Rough figures, taken from calculations and perturbed at random

Calculations on the C-Nb pair (C_O–Nb_Hf) in baddeleyite-type hafnia with approximate DFT-HSE06 yield a transition level above valence band (+4/+3) of 1.81 eV. With approximate DFT-HSE06, we obtain for the C-Mg pair (C_N–Mg_B) in h-boron nitride (remark: C_N–Mg_B(-2) has rearranged away from the named sites) a binding energy (positive if they attract) (Fermi level at mid-gap) of 0.46 eV.